Estimated by a model fitted to DFT

Calculations on LiTl(110) [Pm-3m] on Cu15Si4(110) [I-43d] with ML-estimated r²SCAN+rVV10 yield a work of separation of 2.07 J/m². With ML-estimated r²SCAN+rVV10, we obtain for NbN(10-10) [P-6m2] on VIr3(100) [Pm-3m] a work of separation of 3.63 J/m². With ML-estimated r²SCAN+rVV10, we obtain for I41/amd Sn(110) on Fd-3m Ge(100) (remark: this method failed a lab check: work of separation) a work of separation of 1.42 J/m². Calculations on Pm-3m SmRh(110) on Pm-3m TaIr3(110) with ML-estimated r²SCAN+rVV10 yield a work of separation of 4.15 J/m². With ML-estimated r²SCAN+rVV10, we obtain for CrB(010) [Cmcm] on TaNi3(001) [Pmmn] a work of separation of 5.07 J/m². With ML-estimated r²SCAN+rVV10, we obtain for NbPd3(112) [I4/mmm] on MoSe2(0001) [P6_3/mmc] (remark: this method failed a lab check: work of separation) a work of separation of 1.24 J/m². Calculations on Bi2S3(100) [Pnma] on Bi2GeO5(110) [Cmc2_1] with ML-estimated r²SCAN+rVV10 yield a work of separation of 0.51 J/m². Calculations on Fm-3m Ir(110) on R-3m LiRhO2(10-14) with ML-estimated r²SCAN+rVV10 (remark: this method failed a lab check: work of separation) yield a work of separation of 2.72 J/m². Calculations on BaCu2O2(001) [I4_1/amd] on MgI2(01-11) [P-3m1] with ML-estimated r²SCAN+rVV10 yield a work of separation of 0.84 J/m². With ML-estimated r²SCAN+rVV10, we obtain for Ru(0001) deposited on Ta-terminated 211 MAX-type Ta2AlC(0001) (remark: this method has passed no lab check, and failed one on pairs that react) a work of separation of 5.97 J/m². With ML-estimated r²SCAN+rVV10, we obtain for LuPO4(110) [I4_1/amd] on Ta3N5(110) [Cmcm] a work of separation of 0.91 J/m². With ML-estimated r²SCAN+rVV10, we obtain for Zr5Ge3(0001) [P6_3/mcm] on MgAu(111) [Pm-3m] a work of separation of 3.03 J/m². With ML-estimated r²SCAN+rVV10, we obtain for Ag3Sn(001) [Pmmn] on Rb2HgO2(110) [I4/mmm] (remark: this method failed a lab check: work of separation) a work of separation of 0.62 J/m². With ML-estimated r²SCAN+rVV10, we obtain for C2/m Gd3BiO3(100) on Fm-3m LiF(100) a work of separation of 0.49 J/m². Calculations on Fm-3m Th(111) on P42/mnm MgF2(110) with ML-estimated r²SCAN+rVV10 (remark: this method failed a lab check: work of separation) yield a work of separation of 0.92 J/m². With ML-estimated r²SCAN+rVV10, we obtain for YSi2(10-11) [P6/mmm] on TiH2(101) [I4/mmm] a work of separation of 1.67 J/m². Calculations on Hf3AlN(001) [Cmcm] on V2AlC(10-10) [P6_3/mmc] with ML-estimated r²SCAN+rVV10 yield a work of separation of 2.61 J/m². Calculations on PtAl(110) [P2_13] on K2SnCl6(110) [Fm-3m] with ML-estimated r²SCAN+rVV10 (remark: this method failed a lab check: work of separation) yield a work of separation of 1.19 J/m². Calculations on P4/mbm Mo3B2(110) on P4/nmm SrHBr(001) with ML-estimated r²SCAN+rVV10 (remark: this method failed a lab check: work of separation) yield a work of separation of 0.63 J/m². Calculations on P6/mmm VB2(10-12) on F-43m ScNiBi(110) with ML-estimated r²SCAN+rVV10 (remark: this method failed a lab check: work of separation) yield a work of separation of 3.15 J/m². Calculations on MgAg(111) [Pm-3m] on WSi2(110) [I4/mmm] with ML-estimated r²SCAN+rVV10 yield a work of separation of 2.5 J/m². Calculations on CoPt(001) [P4/mmm] on NaCl(110) [Fm-3m] with ML-estimated r²SCAN+rVV10 (remark: this method failed a lab check: work of separation) yield a work of separation of 0.78 J/m². Calculations on CaTe(100) [Fm-3m] on BAsO4(100) [I-4] with ML-estimated r²SCAN+rVV10 yield a work of separation of 0.49 J/m². With ML-estimated r²SCAN+rVV10, we obtain for P63mc GaN(10-10) on P2/c YTaO4(010) a work of separation of 1.53 J/m².